Compound	Method	Remark	Work of separation [J/m²]
BaSe (100) [Fm-3m]/GaN (10-10) [P63mc]	ML-r2SCAN+rVV10	this method failed a lab check	0.79
Hf5Te4 (110) [I4/m]/HfSi (210) [Pnma], lattice match 4	ML-r2SCAN+rVV10	this method failed a lab check	1.46
R-3m RbSmS2(10-11) on C2/c Nb2O5(100)	ML-r2SCAN+rVV10	this method failed a lab check	0.58
I4/mmm SnF4(001) on P63mc AlN(10-10)	ML-r2SCAN+rVV10	this method failed a lab check	1.43